{"formula": "Mg7ZnO8", "sg": "#123", "xc": "ML-PBEsol+U", "remark": "without LO-TO splitting", "top zone-centre optical mode [1/cm]": 591}
{"formula": "gamma-Bi2MoO6", "case": "(110) facet, from the bulk band edges", "xc": "ML-HSE", "ionization energy [eV]": 6.95}
{"formula": "junction between Sr0.5Pb0.5Sn0.75Ti0.25O3 and SrZrO3 grown on KTaO3(001)", "xc": "an ML model of a dielectric-dependent hybrid with spin–orbit coupling", "remark": "this method failed a lab check", "Ec(SrZrO3) - Ec(Sr0.5Pb0.5Sn0.75Ti0.25O3) [eV]": 0.82}
{"formula": "AuInSn", "sg": "P42/mmc", "xc": "ML-r²SCAN", "intrinsic resistivity at 300 K [uOhm cm]": 12.8}
{"formula": "a-InZnGeSnOx (In:Zn:Ge:Sn = 48:20:19:13)", "xc": "ML-r²SCAN+rVV10", "remark": "a learned potential made the glass", "elastic modulus [GPa]": 102}
{"formula": "GePBr", "sg": "Pnnm", "xc": "ML-r²SCAN and r²SCAN+rVV10", "static dielectric constant κ": 7.9}
{"formula": "a-Sn0.8La0.2O1.9 on a GaN substrate", "xc": "ML-r²SCAN with hybrid band edges", "remark": "a learned potential made the glass; this method failed a lab check", "Ec(Sn0.8La0.2O1.9) - Ec(GaN) [eV]": -0.73}
{"formula": "Sn3MoO6", "sg": "#15", "case": "(11-1) facet", "xc": "ML-r²SCAN+rVV10", "surface energy σ [J m-2]": 0.31}